Surrogate-model predictions

When trigonal SiO2(10-11)/trigonal Li2ZrF6(10-10) is calculated with ML-estimated r2SCAN+rVV10, the separation work is 2.05 J m⁻².
When cubic Ag2O(110)/cubic BAs(110) is calculated with ML-estimated r2SCAN+rVV10, the separation work is 1.98 J m⁻².
We ran ML-estimated r2SCAN+rVV10 on cubic InSb(110)/rhombohedral RbHoSe2(10-14) and found that its separation work is 0.39 J m⁻².
When P4/mmm SrNb4O6(001) on P-3m1 Ag2F(01-11) is calculated with ML-estimated r2SCAN+rVV10, the separation work is 1.91 J m⁻².
We ran ML-estimated r2SCAN+rVV10 on P6/mmm YB2(10-11) on I41md NbP(101) and found that its separation work is 2.72 J m⁻².
When Pu2C3-type Y2C3(110)/body-centered cubic V(110) is calculated with ML-estimated r2SCAN+rVV10, the separation work is 4.08 J m⁻².
When cubic Ba3SnO(110)/cubic ZrIr3(100) is calculated with ML-estimated r2SCAN+rVV10, the separation work is 2.17 J m⁻².
When hexagonal Mg(10-10)/ζ-Fe2N-type W2C(010) is calculated with ML-estimated r2SCAN+rVV10, the separation work is 3.21 J m⁻².
We ran ML-estimated r2SCAN+rVV10 on Pnma PbBr2(100) on F-43m BP(110) and found that its separation work is 0.44 J m⁻².
We ran ML-estimated r2SCAN+rVV10 on rhombohedral NiS(11-20)/cubic ScAl3(111) and found that its separation work is 2.14 J m⁻².
We ran ML-estimated r2SCAN+rVV10 on Fm-3m Pb(111) on Fm-3m Pd(110) and found that its separation work is 3.19 J m⁻².
We ran ML-estimated r2SCAN+rVV10 on delafossite PtCoO2(01-12)/cubic ZnTe(110) (remark: this method failed a lab check: work of separation) and found that its separation work is 1.03 J m⁻².
When Rh(111)/B-terminated aluminium diboride-structured NbB2(0001) is calculated with ML-estimated r2SCAN+rVV10 (remark: this method has passed no lab check, and failed one on pairs that react), the ideal work of separation (W_sep) is 5 J m⁻².
When Fm-3m TaN(100) on Pm-3m LaPb3(100) is calculated with ML-estimated r2SCAN+rVV10, the separation work is 1.32 J m⁻².
We ran ML-estimated r2SCAN+rVV10 on P4/mbm Ta3B2(110) on P21/c LaTaO4(100) (remark: this method failed a lab check: work of separation) and found that its separation work is 1.81 J m⁻².
When Amm2 BaTiO3(010) on Pbam Bi2Al4O9(010) is calculated with ML-estimated r2SCAN+rVV10, the separation work is 0.66 J m⁻².
We ran ML-estimated r2SCAN+rVV10 on cubic Ge(110)/hexagonal TlInS2(10-12) and found that its separation work is 1.03 J m⁻².
We ran ML-estimated r2SCAN+rVV10 on tetragonal CoPt(100)/fcc Cu(110) and found that its separation work is 3.74 J m⁻².
When tetragonal Sn(100)/cubic BeSe(110) is calculated with ML-estimated r2SCAN+rVV10 (remark: this method failed a lab check: work of separation), the separation work is 0.34 J m⁻².
We ran ML-estimated r2SCAN+rVV10 on cubic ScNiSb(110)/orthorhombic BaMgF4(010) and found that its separation work is 0.86 J m⁻².
We ran ML-estimated r2SCAN+rVV10 on body-centered cubic Ta(110)/orthorhombic Sr2Sn(100) (remark: this method failed a lab check: work of separation) and found that its separation work is 1.49 J m⁻².
When face-centered cubic Pd(111)/tetragonal Na2HgO2(110) is calculated with ML-estimated r2SCAN+rVV10 (remark: this method failed a lab check: work of separation), the separation work is 1.23 J m⁻².
We ran ML-estimated r2SCAN+rVV10 on tetragonal ZnGa2Se4(001)/B1 LiF(100) and found that its separation work is 0.39 J m⁻².
We ran ML-estimated r2SCAN+rVV10 on fcc Cu(111)/rhombohedral Sr2NBr(10-14) (remark: this method failed a lab check: work of separation) and found that its separation work is 1.08 J m⁻².
We ran ML-estimated r2SCAN+rVV10 on P63/mmc Tc(10-11) on I4/m Zr5Te4(110) and found that its separation work is 2.28 J m⁻².
We ran ML-estimated r2SCAN+rVV10 on CuAu-type NbIr(100)/cubic PbTiO3(110) (remark: this method failed a lab check: work of separation) and found that its separation work is 3.32 J m⁻².
When face-centered cubic Au(111)/hexagonal ZnS(10-10) is calculated with ML-estimated r2SCAN+rVV10 (remark: this method failed a lab check: work of separation), the separation work is 0.9 J m⁻².
When inverse perovskite Ti3AlN(111)/tetragonal PdHg(101) is calculated with ML-estimated r2SCAN+rVV10, the separation work is 3.43 J m⁻².
We ran ML-estimated r2SCAN+rVV10 on MAX-phase Ti2GaN(0001)/tetragonal Hf2Ge(211) and found that its separation work is 4.06 J m⁻².
When hexagonal ZrB2(10-11)/TiSi2(001) (Fddd) is calculated with ML-estimated r2SCAN+rVV10, the separation work is 3.23 J m⁻².
We ran ML-estimated r2SCAN+rVV10 on cubic NiAl(110)/orthorhombic Nb3B4(001) and found that its separation work is 3.78 J m⁻².
We ran ML-estimated r2SCAN+rVV10 on tetragonal Nb3Si2(111)/chalcopyrite AgAlTe2(110) (remark: this method failed a lab check: work of separation) and found that its separation work is 2.09 J m⁻².